Estimated by a model fitted to DFT

- baddeleyite-type HfO2, C_O–Cu_Hf: ML-estimated HSE06 binding energy (positive if they attract) (between neutral defects) 7.08 eV
- In2O3 (Ia-3), Mn migration by the vacancy mechanism, bixbyite, on In's site, paired with a vacancy of In, charge -4: ML-predicted HSE06 migration barrier 1.9 eV
- GaAs (F-43m), Pd_i migration, zinc-blende, doubly positive: ML-estimated HSE06 migration barrier 0.66 eV
- alpha-Al2O3 (R-3c), Be on Al's site next to Ti on Al's site: surrogate HSE06 binding energy (positive if they attract) (Be_Al(+1) + Ti_Al(+1) → Be_Al–Ti_Al(+2)) -0.06 eV
- 4H-SiC (P6_3mc), C_Si–Na_i: ML-HSE06 (remark: shallow levels aren't counted) transition level above valence band (+1/-1) 2.97 eV
- hexagonal GaN, As_N–F_N: surrogate HSE06 binding energy (positive if they attract) (between neutral defects) 0.84 eV
- HfZrO4 (Pc), P on Hf's site next to Si on O's site, an ordered alloy: surrogate HSE06 binding energy (positive if they attract) (P_Hf(+1) + Si_O(+4) → P_Hf–Si_O(+5)) 2.22 eV
- diamond-cubic Ge (Fd-3m), Co_i–Cu_i: ML-HSE06 binding energy (positive if they attract) (between neutral defects) 0.07 eV